Machine-learning estimates, not calculations

[surrogate r2SCAN+rVV10] tetragonal TiH₂(101) covered by cubic ZrN(100): work of separation = 1.62 J/m²
[surrogate r2SCAN+rVV10] Cmcm VB(010) on P41212 Ti5Si4(001): work of separation = 4.88 J/m²
[surrogate r2SCAN+rVV10] trigonal La₂O₃(01-11) covered by TiO₂(100) (P4₂/mnm): work of separation = 1.18 J/m²
[surrogate r2SCAN+rVV10] cubic ScB₁₂(110) covered by cubic AuZn(110): work of separation = 2.52 J/m²
[surrogate r2SCAN+rVV10] Fm-3m Ir(111) on Fm-3m Co2MnSn(100): work of separation = 5.06 J/m²
[surrogate r2SCAN+rVV10] tetragonal Ta₂Ni(211) covered by cubic PtSn₂(110): work of separation = 2.97 J/m²
[surrogate r2SCAN+rVV10] C2/m Pt3Si(10-1) on R-3m Bi(01-12): work of separation = 1.72 J/m²
[surrogate r2SCAN+rVV10] P63/mcm Nb5N6(10-10) on P6/mmm ThNi2(10-11): work of separation = 3.42 J/m²
[surrogate r2SCAN+rVV10] orthorhombic Y₃Ge₄(001) covered by W(100) (Im-3m): work of separation = 3.41 J/m²
[surrogate r2SCAN+rVV10] hexagonal TaSi₂(0001) covered by orthorhombic ZrSi(111): work of separation = 3.29 J/m²
[surrogate r2SCAN+rVV10] Pm-3m HoRh(111) on Cmcm Gd3NbO7(111) (remark: this method failed a lab check: work of separation): work of separation = 2.09 J/m²
[surrogate r2SCAN+rVV10] Pnma ScAlO3(001) on Cc Cu2GeS3(010): work of separation = 1.39 J/m²
[surrogate r2SCAN+rVV10] hexagonal SrAgP(10-10) covered by cubic CoAl(110) (remark: this method failed a lab check: work of separation): work of separation = 1.25 J/m²
[surrogate r2SCAN+rVV10] tetragonal NbAs(101) covered by cubic Pt(110): work of separation = 3.93 J/m²
[surrogate r2SCAN+rVV10] tetragonal NbGa₃(101) covered by hexagonal CuS(0001): work of separation = 1.78 J/m²
[surrogate r2SCAN+rVV10] orthorhombic La₂TiO₅(001) covered by cubic LuS(100) (remark: this method failed a lab check: work of separation): work of separation = 2 J/m²